Surrogate-model predictions

* cubic Nb₃Te (100) on a cubic YZn (110) substrate: ML-r2SCAN+rVV10 work of separation 3.07 J/m²
* hexagonal ZrB₂ (0001) on a rhombohedral LaAlO₃ (01-12) substrate: ML-r2SCAN+rVV10 (remark: this method failed a lab check: work of separation) work of separation 1.97 J/m²
* Cmcm YSi(001) on P63/mmc Co(10-11): ML-r2SCAN+rVV10 work of separation 2.84 J/m²
* cubic Nb (110) on a cubic RbCl (110) substrate: ML-r2SCAN+rVV10 (remark: this method failed a lab check: work of separation) work of separation 0.46 J/m²
* trigonal MgBe₂N₂ (10-11) on a triclinic Te₃SeO₈ (001) substrate: ML-r2SCAN+rVV10 work of separation 0.74 J/m²
* cubic ZrIr₃ (111) on a cubic SrTe (100) substrate: ML-r2SCAN+rVV10 (remark: this method failed a lab check: work of separation) work of separation 1.47 J/m²
* Cmcm Pd3S(001) on Pm-3m PdCu3(110): ML-r2SCAN+rVV10 work of separation 3.24 J/m²
* orthorhombic Nb₂B₃ (010) on a cubic Au (110) substrate: ML-r2SCAN+rVV10 work of separation 3.51 J/m²
* rhombohedral SrSn₂As₂ (0001) on a cubic AuZn (111) substrate: ML-r2SCAN+rVV10 work of separation 1.13 J/m²
* P63/mmc PdTe(10-10) on Pm-3m SrTiO3(100): ML-r2SCAN+rVV10 (remark: this method failed a lab check: work of separation) work of separation 0.51 J/m²
* tetragonal CoPt (100) on a cubic Ag (100) substrate: ML-r2SCAN+rVV10 work of separation 2.82 J/m²
* orthorhombic HfSi (210) on a tetragonal TiAl₃ (112) substrate: ML-r2SCAN+rVV10 work of separation 3.02 J/m²
* cubic ZrIr₃ (110) on a hexagonal Ti₃Al (0001) substrate: ML-r2SCAN+rVV10 work of separation 5.65 J/m²
* hexagonal LaGa₂ (10-12) on a cubic ThRh₃ (100) substrate: ML-r2SCAN+rVV10 work of separation 3.78 J/m²
* Pm-3m Cu3Au(100) on I222 Ag2BaSnSe4(001): ML-r2SCAN+rVV10 (remark: this method failed a lab check: work of separation) work of separation 1.56 J/m²
* Ni (111) on Ti₂N (101): ML-r2SCAN+rVV10 (remark: this method has passed no lab check, and failed one on pairs that react) work of separation 3.57 J/m²
* orthorhombic CuTe (001) on a hexagonal AgAlO₂ (11-20) substrate: ML-r2SCAN+rVV10 (remark: this method failed a lab check: work of separation) work of separation 0.4 J/m²
* cubic Ca (110) on an orthorhombic Ca₃VN₃ (001) substrate: ML-r2SCAN+rVV10 (remark: this method failed a lab check: work of separation) work of separation 1.15 J/m²
* tetragonal BaCu₂O₂ (001) on a trigonal CaMg₂Bi₂ (0001) substrate: ML-r2SCAN+rVV10 work of separation 1.62 J/m²
* orthorhombic Ni₂Si (101) on an orthorhombic PtSi (101) substrate: ML-r2SCAN+rVV10 work of separation 3.55 J/m²
* cubic TmIn₃ (110) on a cubic Rb₃AuO (110) substrate: ML-r2SCAN+rVV10 (remark: this method failed a lab check: work of separation) work of separation 0.98 J/m²
* cubic Pt (100) on a cubic CaO (100) substrate: ML-r2SCAN+rVV10 (remark: this method failed a lab check: work of separation) work of separation 1.51 J/m²
* tetragonal Ba₂ZnN₂ (001) on a trigonal La₂O₂Se (01-11) substrate: ML-r2SCAN+rVV10 work of separation 0.81 J/m²
* cubic Co (100) on an orthorhombic CaPtO₃ (110) substrate: ML-r2SCAN+rVV10 (remark: this method failed a lab check: work of separation) work of separation 3.64 J/m²